monolayer Sb2Te3 on W(110)
functional: ML-r2SCAN+rVV10 with HSE06 band edges
remark: this method failed a lab check
E_c − E_F at the interface: -0.18 eV

Ca2ZnO3 (Cmc21), F on O's site
functional: ML-r2SCAN with HSE06 band edges
remark: further charges may be stable
(0/-) charge transition level above the VBM: 3.85 eV